Machine-learning estimates, not calculations

Compound  Symmetry  System  Method  Result
cubic CaF2  -  Ti at a site normally held by Ca next to P substituting for Ca  surrogate HSE06  binding energy of the neutral pair 1.72 eV
alpha-Al2O3  R-3c  Cl substituting for O in the first coordination shell of Fe substituting for Al  ML-estimated HSE06  binding energy of the -3 complex 1.24 eV